Machine-learning estimates, not calculations

Calculations on In on B's site next to interstitial Ni in h-BN (P63/mmc) with surrogate DFT-HSE06 yield a binding energy (positive if they attract) (between neutral defects) of 1.1 eV.
With ML-predicted DFT-HSE06, we obtain for the Li-La pair (Liᵢ–La_Al) in wurtzite aluminum nitride a binding energy (positive if they attract) (La_Al(0) + Li_i(-1) → La_Al–Li_i(-1)) of 0.77 eV.
Calculations on the H-Cu pair (Hᵢ–Cuᵢ) in 2H-tungsten diselenide with ML-DFT-HSE06 yield a binding energy (positive if they attract) (Cu_i(0) + H_i(0) → Cu_i–H_i(0)) of 0.6 eV.
With ML-DFT-HSE06, we obtain for the Cu-Cl pair (Cuᵢ–Clᵢ) in 2H-tungsten disulfide (P6₃/mmc) a binding energy (positive if they attract) (Cl_i(0) + Cu_i(+1) → Cl_i–Cu_i(+1)) of 0.33 eV.
Calculations on the Nb-Lu pair (Nb_Sn–Lu_Sn) in rutile tin dioxide (P4₂/mnm) with ML-DFT-HSE06 yield a binding energy (positive if they attract) (Fermi level at the valence band's top) of 0.21 eV.
Calculations on the Fe-Hf pair (Feᵢ–Hf_In) in bixbyite indium oxide (Ia3̄) with ML-estimated DFT-HSE06 yield a binding energy (positive if they attract) (Hf_In(+1) + Fe_i(+1) → Hf_In–Fe_i(+2)) of -0.42 eV.
With ML-estimated DFT-HSE06, we obtain for the vacancy-Cl pair (Vac_C–Cl_C) in 3C-silicon carbide a binding energy (positive if they attract) (Cl_C(+1) + v_C(+2) → Cl_C–v_C(+3)) of 0.83 eV.
With surrogate DFT-HSE06, we obtain for Cd on Si's site next to a vacancy of Si in alpha-quartz SiO2 (P3221) a binding energy (positive if they attract) (between neutral defects) of 3.35 eV.
With estimated DFT-HSE06, we obtain for the Na-Al pair (Na_Zr–Al_Zr) in baddeleyite (zirconia) a binding energy (positive if they attract) (between neutral defects) of 1.87 eV.
Calculations on the N-Li pair (Nᵢ–Liᵢ) in zincblende gallium arsenide (F4̄3m) with ML-estimated DFT-HSE06 yield a binding energy (positive if they attract) (Li_i(+1) + N_i(0) → Li_i–N_i(+1)) of 0.38 eV.
Calculations on the Ca-As pair (Ca_Zn–As_Ga) in IGZO (InGaZnO₄) (P2/m) (ordered alloy) with estimated DFT-HSE06 yield a binding energy (positive if they attract) (between neutral defects) of 0.16 eV.
With ML-predicted DFT-HSE06, we obtain for the In-Ge pair (In_C–Ge_C) in diamond (carbon) a binding energy (positive if they attract) (Ge_C(0) + In_C(+1) → Ge_C–In_C(+1)) of 0.86 eV.
Calculations on interstitial F next to interstitial Fe in diamond-cubic Ge (Fd-3m) with ML-estimated DFT-HSE06 yield a binding energy (positive if they attract) (Fermi level at mid-gap) of 0.59 eV.
With surrogate DFT-HSE06, we obtain for the N-Sc pair (Nᵢ–Sc_Hf) in monoclinic hafnium oxide (P2₁/c) a binding energy (positive if they attract) (Sc_Hf(-1) + N_i(+2) → Sc_Hf–N_i(+1)) of 0.93 eV.
Calculations on the N-Na pair (Nᵢ–Na_Al) in zincblende aluminum arsenide (F4̄3m) with surrogate DFT-HSE06 yield a binding energy (positive if they attract) (Fermi level at the conduction band's bottom) of -0.66 eV.
With estimated DFT-HSE06, we obtain for the Si-I pair (Si_Zn–I_Te) in zinc telluride (ZnTe) (F4̄3m) a binding energy (positive if they attract) (I_Te(+1) + Si_Zn(+2) → I_Te–Si_Zn(+3)) of -0.8 eV.
With estimated DFT-HSE06, we obtain for the N-K pair (Nᵢ–Kᵢ) in diamond cubic silicon a binding energy (positive if they attract) (K_i(+1) + N_i(-1) → K_i–N_i(0)) of 1.21 eV.
With surrogate DFT-HSE06, we obtain for the Ba-B pair (Ba_Ga–B_Ga) in hexagonal gallium nitride a binding energy (positive if they attract) (B_Ga(0) + Ba_Ga(0) → B_Ga–Ba_Ga(0)) of 1.18 eV.
Calculations on the Re-Ge pair (Re_Si–Ge_Si) in beta-silicon nitride with surrogate DFT-HSE06 yield a binding energy (positive if they attract) (Ge_Si(0) + Re_Si(-2) → Ge_Si–Re_Si(-2)) of 0.37 eV.
With surrogate DFT-HSE06, we obtain for the Sc-Fe pair (Sc_Ti–Fe_Ti) in tetragonal strontium titanate (I4/mcm) a binding energy (positive if they attract) (Fe_Ti(+1) + Sc_Ti(-1) + h⁺ → Fe_Ti–Sc_Ti(+1)) of 0.17 eV.
With ML-predicted DFT-HSE06, we obtain for the P-Li pair (P_O–Li_Ge) in alpha-quartz germanium dioxide (P3₁21) a binding energy (positive if they attract) (Li_Ge(+1) + P_O(+1) → Li_Ge–P_O(+2)) of 7.56 eV.
Calculations on the Co-B pair (Coᵢ–B_In) in ZB indium phosphide with ML-DFT-HSE06 yield a binding energy (positive if they attract) (Fermi level at the conduction band's bottom) of 0.22 eV.
Calculations on F on As's site next to Re on In's site in CuAu-I ordered InGaAs2 (P-4m2) (an ordered alloy) with surrogate DFT-HSE06 yield a binding energy (positive if they attract) (F_As(0) + Re_In(0) → F_As–Re_In(0)) of 0.7 eV.
With ML-estimated DFT-HSE06, we obtain for the N-Zn pair (Nᵢ–Zn_Al) in alpha-alumina (R3̄c) a binding energy (positive if they attract) (between neutral defects) of 2.55 eV.